Surrogate-model predictions

| Compound | Theory | Remark | Work of separation [J m⁻²] |
|---|---|---|---|
| InSb(100)/NaI(100) interface | surrogate r2SCAN+rVV10 | - | 0.39 |
| AuSn₄(010)/BPO₄(100) interface | surrogate r2SCAN+rVV10 | this method failed a lab check: work of separation | 0.31 |